These calculated values have been blurred a little, so none is exact

monoclinic HfO2 (P21/c), nearest-neighbour pair of one Sn atom in place of a host Hf atom and Lu at a site normally held by Hf | approximate HSE06 | binding energy (positive if they attract) (Fermi level at the conduction band's bottom): -0.28 eV